We used a machine-learned model to estimate what the named method would give for every value below; these are not calculations or measurements. Some random noise has been added.

For the binding energy Eb for neutral defects (positive if bound) for the oxygen vacancy next to a zinc-on-titanium substitution in rutile (titanium(IV) oxide), the surrogate hybrid DFT (HSE06) value is about 4.2 eV.
The short answer is that the surrogate hybrid DFT (HSE06) binding energy of the complex for neutral defects (energy cost of separating the pair) for Bi on O's site next to In on Hf's site in monoclinic HfO2 (P21/c) is about 2.1 eV.
In the case of a H–Co defect pair (H_i–Co_i) in sinoite (Si2N2O), the binding energy (positive if they attract) (between neutral defects) from surrogate hybrid DFT (HSE06) is 2.2 eV.
The surrogate hybrid DFT (HSE06) functional places the binding energy (neutral defects, energy cost of separating the pair) for a complex of the H interstitial and the S interstitial (H_i–S_i) in GaSb-I at 1.1 eV.
With surrogate hybrid DFT (HSE06), the pairing energy for neutral defects (positive means attraction) for the Cl-Mn pair (Cl_i–Mn_i) in Si2N2O (Cmc2_1) is 5.0 eV.
The entry for a vacancy on the silicon sublattice adjacent to nitrogen in an interstitial position (V_{Si}–Nᵢ) in zircon (ZrSiO₄) records the surrogate hybrid DFT (HSE06) pair binding energy for neutral pair from neutral constituents (> 0 is attractive) as 8.53 eV.
This section concerns the (Au_i–Fe_i) defect complex in zircon-type HfSiO4, whose binding energy Eb for neutral defects (energy cost of separating the pair) in surrogate hybrid DFT (HSE06) is about 2.59 eV.
Within the surrogate hybrid DFT (HSE06) approximation, the E_bind (neutral defects, isolated defects minus complex) for a sulfur atom occupying an oxygen lattice site paired with a lithium interstitial in wurtzite BeO takes the value about -0.1 eV.
